| Formula | Space group | Theory | Shear modulus [GPa] |
|---|---|---|---|
| VZn6Fe2Sb2Mo | P-31m, No. 162 | ML-r2SCAN meta-GGA | 43 |
| TbP5O14 | P21/c, No. 14 | ML-r2SCAN meta-GGA | 36 |
| AgMgAl6 | Amm2 | ML-r2SCAN meta-GGA | 34 |
| TlNd3Te2 | C2/m, No. 12 | ML-r2SCAN meta-GGA | 29 |